Estimates only: a machine-learned model predicted what each named method would give, and no value below is a calculation or measurement. Some random noise has been added.

The entry for the sulfur interstitial at the Ti2Cu3/Si(110) interface (remark: an idealized interface) records the ML-predicted DFT-r2SCAN interface segregation energy (referenced to the dopant inside the semiconductor, negative if the best interface site attracts it) as about -3.1 eV.
For the interfacial dopant segregation energy for the Lu5Si3/Ge(100) interface with substitutional nitrogen on the Ge site (remark: an idealized interface), the ML-predicted DFT-r2SCAN value is -4.2 eV.
The interfacial segregation energy for the Se_Si substitutional defect in the interfacial region of PtIn2 (relaxed from COD 9009697)/Si(100) (remark: an idealized interface), according to ML-predicted DFT-r2SCAN, is -2.1 eV.
Note on an extra carbon atom between lattice sites in the interfacial region of W/Si(111) (remark: an idealized interface): segregation energy (final minus initial energy as the dopant leaves the semiconductor interior for the best interface site) with ML-predicted DFT-r2SCAN is -2.05 eV.
The ML-predicted DFT-r2SCAN value of the segregation energy per atom (most stable interface position minus a position inside the semiconductor) for the Ti_i defect at the interface of Os (hcp) on Si(111) (remark: an idealized interface) is -2.02 eV.
Property: bulk-to-interface transfer energy (dopant energy at the best interface site minus that in the semiconductor); system: sulfur on the Ge sublattice at the interface that Ge(100) forms with TaNi2Ga (relaxed from COD 1522471) (remark: an idealized interface); ML-predicted DFT-r2SCAN value: -2.21 eV.
Question: For sulfur occupying one Si site in the interfacial region of IrO2/Si(111) (remark: an idealized interface), what is the bulk-to-interface segregation energy in ML-predicted DFT-r2SCAN? Answer: -3.25 eV.
As for a single nickel interstitial at the interface of Si(100) with an overlayer of RhSi (FeSi type) (remark: an idealized interface), the bulk-to-interface transfer energy (dopant energy at the best interface site minus that in the semiconductor) with ML-predicted DFT-r2SCAN comes out at -1.9 eV.
For reference, the ML-predicted DFT-r2SCAN interface segregation energy (lowest-energy interface site minus semiconductor bulk site) for an extra boron atom between lattice sites sitting between the Hf3Si2 film and the Si(111) surface (remark: an idealized interface) is -3.1 eV.
Result for sulfur on a host lattice site at the interface that Si(111) forms with LaGe (remark: an idealized interface), ML-predicted DFT-r2SCAN level, segregation energy (energy change on moving the dopant from inside the semiconductor to its most stable interface site): about -3.89 eV.
This section concerns the Be (hcp)/SiGe(100) interface with carbon at a site normally held by Si (remark: an idealized interface), whose segregation energy (final minus initial energy as the dopant leaves the semiconductor interior for the best interface site) in ML-predicted DFT-r2SCAN is -0.52 eV.
For reference, the ML-predicted DFT-r2SCAN segregation energy (negative when the best interface site is more stable than a site inside the semiconductor) for an extra fluorine atom between lattice sites in the interfacial region of Sn/Si(100) (remark: an idealized interface) is -1.49 eV.
With the ML-predicted DFT-r2SCAN functional, the interfacial segregation energy (energy at the preferred interface site, taking the semiconductor interior as zero) for carbon on a host lattice site located at the Ge(100)/Bi boundary (remark: an idealized interface) works out to 0.19 eV.
For indium at a site normally held by Si located at the Si(100)/a-Al2Mg2O5 boundary (remark: an idealized interface; a learned potential made the glass), the segregation energy (minimum dopant energy over interface sites minus its energy within the semiconductor) at the ML-predicted DFT-r2SCAN level of theory is about -0.73 eV.
